# Machine-learning estimates for materials that may not exist

Formula  Symmetry  Method  Bulk over shear modulus
monoclinic Gd<sub>6</sub>ZrCo<sub>2</sub>Te<sub>8</sub>S<sub>6</sub>  C2/m  ML-r2SCAN+rVV10  1.9